Estimates for ideal, clean interfaces

Pnnm Pd$_2$B(101)/I4$_1$md TaP(101) interface | surrogate r²SCAN+rVV10 | work of separation: 2.9 J/m²
Fm-3m BaF$_2$(111)/F-43m CuI(111)B interface | surrogate r²SCAN+rVV10 | work of separation: 0.2 J/m²
Pnma Sb$_2$S$_3$(100)/Fm-3m Cs$_2$PbCl$_6$(100) interface | surrogate r²SCAN+rVV10 | work of separation: 0.2 J/m²
P4$_2$/mnm Ti$_2$N(210)/P6$_3$/mmc WS$_2$(0001) interface | surrogate r²SCAN+rVV10 (remark: this method failed a lab check: work of separation) | work of separation: 1.9 J/m²
Al$_3$Sc(111) deposited on Ta$_2$Si(112) | surrogate r²SCAN+rVV10 (remark: this method has passed no lab check, and failed one on pairs that react) | work of separation: 3.2 J/m²
Fm-3m YSb(100) on I41md NbP(101) | surrogate r²SCAN+rVV10 | work of separation: 1.7 J/m²
Im-3m Cr(100) on I-4 InPS4(100) | surrogate r²SCAN+rVV10 (remark: this method failed a lab check: work of separation) | work of separation: 2.2 J/m²
Pnma PtGe(001) on R-3m B6O(01-12) | surrogate r²SCAN+rVV10 (remark: this method failed a lab check: work of separation) | work of separation: 2.3 J/m²
Im-3m Li(100) on Fm-3m SrO(100) | surrogate r²SCAN+rVV10 (remark: this method failed a lab check: work of separation) | work of separation: 1.1 J/m²
Pm-3n V$_3$Si(110)/Pm-3m HfIr$_3$(110) interface | surrogate r²SCAN+rVV10 | work of separation: 7.1 J/m²
Fm-3m NaBr(110)/C2/m Ga$_2$O$_3$(100) interface | surrogate r²SCAN+rVV10 | work of separation: 0.4 J/m²
Im-3m Nb(110) on Fm-3m Au(111) | surrogate r²SCAN+rVV10 | work of separation: 3.8 J/m²
Cmcm FeAl6(100) on P213 CoSi(110) | surrogate r²SCAN+rVV10 | work of separation: 3 J/m²
Fm-3m Co$_2$MnGa(111)/F-43m AlAs(111)A interface | surrogate r²SCAN+rVV10 (remark: this method failed a lab check: work of separation) | work of separation: 2.8 J/m²
Fm-3m PtSn$_2$(110)/Fm-3m Cu(111) interface | surrogate r²SCAN+rVV10 | work of separation: 2.1 J/m²
Fm-3m SnTe(100) on I-42m Cu2CdGeTe4(001) | surrogate r²SCAN+rVV10 | work of separation: 0.5 J/m²